crystal, theory, remark, Schottky barrier Φ_n [eV]
P63/mmc Er(0001) on I-42m Ag2ZnSnS4(001), ML-r2SCAN+rVV10 with HSE06 band edges, this method failed a lab check; 4f levels left out, 0.40
Pnma Ni2Si(001) on Fm-3m CaF2(110), ML-r2SCAN+rVV10 with HSE06 band edges, this method failed a lab check, 3.32
face-centered cubic Au(111) on top of trigonal BaSb2O6(10-12), ML-r2SCAN+rVV10 with HSE06 band edges, this method failed a lab check, 1.80
bct In(101) on top of orthorhombic perovskite BaPbO3(001), ML-r2SCAN+rVV10 with HSE06 band edges, this method failed a lab check, -0.92
orthorhombic TiGe2(111) on top of orthorhombic CaSc2O4(100), ML-r2SCAN+rVV10 with HSE06 band edges, this method failed a lab check, 2.38
face-centered cubic Pb(100) on top of cubic BaF2(110), ML-r2SCAN+rVV10 with HSE06 band edges, this method failed a lab check, 3.38
"tetragonal WB(001) on top of tetragonal CuInSe2(110), fit 2", ML-r2SCAN+rVV10 with HSE06 band edges, this method failed a lab check, -0.24
P6222 TaGe2(10-10) on Cmcm InPO4(011), ML-r2SCAN+rVV10 with HSE06 band edges, this method failed a lab check, 1.18
MgCu2-type ScNi2(110) on top of orthorhombic SrZrO3(010), ML-r2SCAN+rVV10 with HSE06 band edges, this method failed a lab check, 1.24
"delafossite PtCoO2(0001) on top of cubic CaO(100), fit 2", ML-r2SCAN+rVV10 with HSE06 band edges, this method failed a lab check, 2.04
C2/m CuAl(11-2) on P4/nmm LaOF(101), ML-r2SCAN+rVV10 with HSE06 band edges, this method failed a lab check, 2.53
"P63/mcm Y5Ge3(0001) on I41/amd HfSiO4(101), fit 3", ML-r2SCAN+rVV10 with HSE06 band edges, this method failed a lab check, 2.13
cubic NdSe(100) on top of monoclinic SrGa4O7(100), ML-r2SCAN+rVV10 with HSE06 band edges, this method failed a lab check; 4f levels left out, 0.35
3C-Ag(100) on top of rhombohedral SnSb2Te4(0001), ML-r2SCAN+rVV10 with HSE06 band edges, this method failed a lab check, -0.24
trigonal IrGe4(10-11) on top of cubic Si(110), ML-r2SCAN+rVV10 with HSE06 band edges, this method failed a lab check, 0.60
tetragonal MnIr(101) on top of cubic SrO(100), ML-r2SCAN+rVV10 with HSE06 band edges, this method failed a lab check, 1.93